Machine-learning estimates, not calculations

## I4/mcm W2B(101) on I-42m V3S(110)
ML-estimated r²SCAN+rVV10 results
work of separation (WoS): 4.68 J m⁻²

## tetragonal Sr2Nb5O9(001) grown on bcc Cr(110)
ML-estimated r²SCAN+rVV10 results
work of separation (WoS): 2.1 J m⁻²

## cubic YIr2(110) grown on orthorhombic ScGe(001)
ML-estimated r²SCAN+rVV10 results
work of separation (WoS): 3.91 J m⁻²

## PtSi(210)/W(110) interface
ML-estimated r²SCAN+rVV10 results
remark: this method has passed no lab check, and failed one on pairs that react
interfacial cleavage energy: 3.78 J m⁻²

## Pn-3m SiC2N4(100) on Pbcn AlTaO4(010)
ML-estimated r²SCAN+rVV10 results
work of separation (WoS): 1.23 J m⁻²

## CdF2(111)/Y(0001) interface
ML-estimated r²SCAN+rVV10 results
remark: this method failed a lab check: a work of adhesion's change between two substrates
interfacial cleavage energy: 3.2 J m⁻²

## tetragonal CoPt(101) grown on cubic K2O(110)
ML-estimated r²SCAN+rVV10 results
remark: this method failed a lab check: work of separation
work of separation (WoS): 0.88 J m⁻²

## CuPd(110) on Y-ended YB2(11−21) (aluminium diboride structure)
ML-estimated r²SCAN+rVV10 results
remark: this method has passed no lab check, and failed one on pairs that react
interfacial cleavage energy: 2.91 J m⁻²

## SiC(100) [F-43m] grown on antiferroelectric PbZrO3(001)
ML-estimated r²SCAN+rVV10 results
work of separation (WoS): 3.38 J m⁻²

## cubic ScSe(100) grown on tetragonal Mo2N(001)
ML-estimated r²SCAN+rVV10 results
work of separation (WoS): 1.66 J m⁻²

## CuAu-I-type MnPt(101) grown on hexagonal Tb(10-10)
ML-estimated r²SCAN+rVV10 results
work of separation (WoS): 3.56 J m⁻²

## tetragonal Bi2O2Se(112) grown on A-Nd2O3(01-11)
ML-estimated r²SCAN+rVV10 results
work of separation (WoS): 1.01 J m⁻²